# Properties predicted by machine learning

At the ML-r2SCAN+rVV10 level, (C₁₂H₁₀O₄N₂)Cl₂ [Cmm2] shows an average electron effective mass of 5 mₑ.
According to ML-r²SCAN, the (110) surface of orthorhombic perovskite SrZrO₃ [Pnma] has a surface energy γ of 1.3 J/m^2.
According to ML-r²SCAN, Ca12 Cu5 La8 Mg9 Ru6 [P4/mmm] has a G-modulus of 19 GPa.
At the ML-HSE06 level, Si₀.₅Sc₀.₄₅Ti₀.₀₅O₁.₇₇₅ glass (remark: a learned potential made the glass) shows an estimated band gap (tail states included) of 5.0 eV.
According to ML-r²SCAN, KLi2Zn2F7 [I4/mmm] has an estimated band gap of 5.2 eV.
According to ML-r²SCAN, Ag1 Sc3 Zn8 [P3m1] has an estimated band gap of 0.0 eV.
According to ML-r²SCAN, Ba5Mg6 [Cmmm] has an intraband plasma frequency of 2.3 eV.
At the ML-r2SCAN+rVV10 with HSE06 band edges level, a film of ZrSiO₄(100) [I4₁/amd] on CuInS₂(101) [I4̄2d] shows a band offset VBM(film) − VBM(substrate) of -3.5 eV.
According to ML-r2SCAN with HSE06's shift, amorphous Te7Sn93 (remark: a learned potential made the glass; this method failed a lab check) has an estimated Tauc gap energy E_T of 0.4 eV.
At the ML-HSE06 level, As2 Ba2 Ca2 O1 [I4/mmm] shows an electronic part of the relative permittivity (ε_el) of 7.1.
According to ML-r2SCAN+rVV10, the (0001) surface of Ge1 Te1 Y1 [P3̄m1] has a work function Φ of 5.8 eV.
According to ML-HSE06, O4 Pb1 Zn2 [Imma] has an estimated band gap of 1.5 eV.